Machine-learning estimates, not calculations

Calculations on Ca on Hf's site next to interstitial Be in monoclinic HfO2 with ML-estimated HSE06 (remark: shallow levels aren't counted) yield a position of the 0/-2 level above the VBM of 4.9 eV.